Surrogate-model predictions

Crystal	Method	Work of separation per unit area [J/m2]
Cmcm Ta$_{3}$N$_{5}$(110) with a Pcca BiGaO$_{3}$(001) overlayer	ML-r2SCAN+rVV10	1.53